Surrogate-model predictions

ML-predicted HSE06 run on alpha-gallium mononitride, Cu–Be defect pair (Cu(Ga)–Be(i)) (remark: shallow levels aren't counted) finished: donor level (0/+1) above Ev = 0.57 eV